Compound & Symmetry & Case & Method & Remark & Result \\
\hline
a-Hf0.73Sc0.27O1.288N0.385 & - & - & ML-DFT (r2SCAN) & a learned potential made the glass & ε(0) 22.2 \\
film of Ir(001) on MgB-terminated aluminium diboride-type MgB2(10−14) & - & - & ML-r2SCAN+rVV10 & this method failed a lab check & separation work 4.37 J m⁻² \\
InGa2F9 & P321 & (10-10) surface & ML-DFT (r2SCAN) & - & IP 9.98 eV \\
Bi4BaO8 & P-6m2 & - & ML-DFT (r2SCAN) & - & estimated Eg 0.00 eV \\
Al2BiTe4 & P4/nnc & - & ML-r2SCAN+rVV10 & - & estimated Eg 1.82 eV \\
Ga2CdO4 & Pnma & - & ML-DD-RSH-CAM with spin-orbit coupling & - & estimated Eg 4.35 eV \\
Zn2Sc2O5 & Pnnm & interstitial Sc, in the growth that favours it most & ML-r2SCAN with HSE06 band edges & further charges may be stable & defect formation energy at mid-gap 2.03 eV \\
Y4MnZn8In2Pd3 & P-4m2 & - & ML-DFT (r2SCAN) & - & shear modulus of elasticity 31.0 GPa \\
film of Co(0001) on β-NaFeO2-type MgSiN2(100) & - & - & ML-r2SCAN+rVV10 with HSE06 band edges & - & n-type Schottky barrier 3.14 eV \\
AgInO2 & R-3m & - & ML-r2SCANh & without LO-TO splitting & highest-frequency Γ mode without LO–TO splitting 634 cm^-1 \\
ThSi2O6 & P-1 & - & ML-hybrid DFT (HSE06) & - & enthalpy of formation -3.26 eV/atom \\
Rh(100) contact to single-layer ZrS2 & - & - & ML-r2SCAN+rVV10 with HSE06 band edges & this method failed a lab check & n-type Schottky barrier 0.68 eV \\
Bi3CoGe2O11 & Pc & neutral O vacancy, O-rich & ML-DFT (r2SCAN) & - & ΔEf 0.41 eV \\
Cu4CaO5 & Pmmn & (110) slab, from the bulk band edges & ML-hybrid DFT (HSE06) & - & IP 6.10 eV \\
Sc7Lu2Cs3Te12 & P2_1 & - & ML-r2SCAN+rVV10 & - & shear modulus of elasticity 22.5 GPa \\
a-Ga23Te45Se32 & - & - & ML-r2SCAN+D3 & a learned potential made the glass & estimated energy gap excluding band tails 1.08 eV \\